Estimates, from a fitted model

For each compound: ML-estimated band-gap energy [eV]; ML-estimated volume per atom [Å³]
CsHg4In5Se12: 1.52 29.3
CoBr₂O₆: 3.73 14.70
Be₃Al₂Si₆S₁₈: 4.29 20.8
Na₂TiCu₂S₄: 1.81 19.51
RbYSe2 (R-3m): 3.25 30.2
Pb₀.₄Ca₀.₂₇Ba₀.₀₃Sr₀.₃MoO₄: 3.50 14.34
Zn₄.₄FeSn₀.₆O₇: 2.63 11.41
Fe₀.₉₉Co₀.₀₁Cr₂O₄: 2.43 10.50